Co2Zn5 (C2/c) by ML-r2SCAN meta-GGA => resistivity times mean free path along worst axis 29.8 ×10⁻¹⁶ Ω m²
HfMn2Fe9Ru2 (F-43m) by ML-r2SCAN meta-GGA => interband ε2 (0.5 eV) 78
Y2Sc2SiAg6Au (P4mm) by ML-r2SCAN meta-GGA => elastic constant (C11) 124 GPa
CaRuF6 (P-1) by ML-r2SCAN meta-GGA => vibrational free energy (200 K) 34.9 meV/atom
Ba2MnPuSe5 (Cmc21) by ML-r2SCAN+rVV10 => formation energy with spin-orbit coupling -1.83 eV/atom
V8Zr7 (P4332) by ML-r2SCAN meta-GGA => vibrational free energy (1000 K) -392 meV/atom
Au3Bi2 (Immm) by ML-r2SCAN+rVV10 => interband ε2 (1 eV) 44.7
SrFe2Ge2 (C2/m) by ML-r2SCAN meta-GGA => resistivity times mean free path along worst axis 65 ×10⁻¹⁶ Ω m²